# Estimates from a network trained on simulations for materials that may not exist (not first-principles results)

1. K4PtSn5Ge4 (space group I4mm): ML-HSE06, on the structure from r2SCAN+rVV10 electronic permittivity in HSE06 10.7